Estimates from a network trained on simulations for real and hypothetical materials

With ML-r²SCAN+rVV10 with HSE06 band edges, we obtain for Fm-3m NiO(100) on Cmcm InI(001) a barrier height for holes going from NiO to InI of -0.82 eV.
With ML-r²SCAN+rVV10 with HSE06 band edges, we obtain for AlSb(110) (F$\bar{4}$3m) on Zn$_2$V$_2$O$_7$(021) (C2/m) a barrier height for holes going from AlSb to Zn$_2$V$_2$O$_7$ of 2.85 eV.
Calculations on Lu$_2$O$_3$(110) (Ia$\bar{3}$) on CaO(100) (Fm$\bar{3}$m) with ML-r²SCAN+rVV10 with HSE06 band edges yield a barrier height for holes going from Lu$_2$O$_3$ to CaO of -0.30 eV.
Calculations on Pnnm CaCl2(010) on Ia-3 Lu2O3(110) with ML-r²SCAN+rVV10 with HSE06 band edges yield a barrier height for holes going from CaCl$_2$ to Lu$_2$O$_3$ of -0.60 eV.
With ML-r²SCAN+rVV10 with HSE06 band edges, we obtain for SnO$_2$(100) (P4$_2$/mnm) on Sc$_2$Se$_3$(001) (Fddd) a barrier height for holes going from SnO$_2$ to Sc$_2$Se$_3$ of -2.98 eV.
Calculations on GaP(110) (F$\bar{4}$3m) on YCuS$_2$(100) (Pnma) with ML-r²SCAN+rVV10 with HSE06 band edges yield a barrier height for holes going from GaP to YCuS$_2$ of 0.69 eV.
Calculations on ScTaO$_4$(010) (P2/c) on Cu$_2$WS$_4$(001) (I$\bar{4}$2m) with ML-r²SCAN+rVV10 with HSE06 band edges yield a barrier height for holes going from ScTaO$_4$ to Cu$_2$WS$_4$ of -1.36 eV.
With ML-r²SCAN+rVV10 with HSE06 band edges, we obtain for Zr$_3$GeO$_8$(101) (I$\bar{4}$2m) on TeO$_2$(101) (P4$_1$2$_1$2) a barrier height for holes going from Zr$_3$GeO$_8$ to TeO$_2$ of -0.51 eV.
Calculations on ZnAl$_2$O$_4$(110) (Fd$\bar{3}$m) on ZnS(100) (F$\bar{4}$3m) with ML-r²SCAN+rVV10 with HSE06 band edges yield a barrier height for holes going from ZnAl$_2$O$_4$ to ZnS of -1.81 eV.
Calculations on SiC$_2$N$_4$(110) (Pn$\bar{3}$m) on GaN(10$\bar{1}$0) (P6$_3$mc), fit 2 with ML-r²SCAN+rVV10 with HSE06 band edges yield a barrier height for holes going from SiC$_2$N$_4$ to GaN of -0.65 eV.
Calculations on Pmn21 Cu3PSe4(010) on I4/mmm Bi2O2Se(101) with ML-r²SCAN+rVV10 with HSE06 band edges yield a barrier height for holes going from Cu$_3$PSe$_4$ to Bi$_2$O$_2$Se of 0.05 eV.
Calculations on R-3m RbErO2(10-14) on I4/mmm Nd2O2Te(101) with ML-r²SCAN+rVV10 with HSE06 band edges (remark: 4f levels left out) yield a barrier height for holes going from RbErO$_2$ to Nd$_2$O$_2$Te of -2.30 eV.
Calculations on AgGaS$_2$(101) (I$\bar{4}$2d) on Sc$_2$Se$_3$(001) (Fddd) with ML-r²SCAN+rVV10 with HSE06 band edges yield a barrier height for holes going from AgGaS$_2$ to Sc$_2$Se$_3$ of -0.50 eV.
Calculations on GaP(100) (F$\bar{4}$3m) on Al$_2$O$_3$(100) (C2/m) with ML-r²SCAN+rVV10 with HSE06 band edges yield a barrier height for holes going from GaP to Al$_2$O$_3$ of 3.48 eV.
Calculations on KNbO$_3$(010) (Amm2) on SbI$_3$(0001) (R$\bar{3}$) with ML-r²SCAN+rVV10 with HSE06 band edges yield a barrier height for holes going from KNbO$_3$ to SbI$_3$ of -1.36 eV.
With ML-r²SCAN+rVV10 with HSE06 band edges, we obtain for MgGeP$_2$(110) (I$\bar{4}$2d) on GaN(11$\bar{2}$0) (P6$_3$mc) a barrier height for holes going from MgGeP$_2$ to GaN of 1.06 eV.
Calculations on Cmcm DyCl3(010) on F-43m BN(110) with ML-r²SCAN+rVV10 with HSE06 band edges (remark: 4f levels left out) yield a barrier height for holes going from DyCl$_3$ to BN of -0.61 eV.
Calculations on GeS(001) (Pnma) on SiGe(110) (F$\bar{4}$3m) with ML-r²SCAN+rVV10 with HSE06 band edges yield a barrier height for holes going from GeS to SiGe of -0.57 eV.
Calculations on LiF(100) (Fm$\bar{3}$m) on BN(0001) (P6$_3$/mmc), fit 2 with ML-r²SCAN+rVV10 with HSE06 band edges yield a barrier height for holes going from LiF to BN of -2.92 eV.
Calculations on C2/m As2Te3(201) on Fd-3m Ge(111) with ML-r²SCAN+rVV10 with HSE06 band edges yield a barrier height for holes going from As$_2$Te$_3$ to Ge of -0.40 eV.
With ML-r²SCAN+rVV10 with HSE06 band edges, we obtain for BeO(10$\bar{1}$0) (P6$_3$mc) on CuInSe$_2$(101) (I$\bar{4}$2d) a barrier height for holes going from BeO to CuInSe$_2$ of -3.36 eV.
Calculations on Mg$_2$GeO$_4$(110) (Fd$\bar{3}$m) on SrO$_2$(001) (I4/mmm) with ML-r²SCAN+rVV10 with HSE06 band edges yield a barrier height for holes going from Mg$_2$GeO$_4$ to SrO$_2$ of -1.45 eV.
With ML-r²SCAN+rVV10 with HSE06 band edges, we obtain for P31c Si3N4(10-10) on I-42m Cu2ZnGeS4(110), fit 2 a barrier height for holes going from Si$_3$N$_4$ to Cu$_2$ZnGeS$_4$ of -1.13 eV.
With ML-r²SCAN+rVV10 with HSE06 band edges, we obtain for Li$_3$Sb(110) (Fm$\bar{3}$m) on SiO$_2$(001) (P4$_1$2$_1$2) a barrier height for holes going from Li$_3$Sb to SiO$_2$ of 5.36 eV.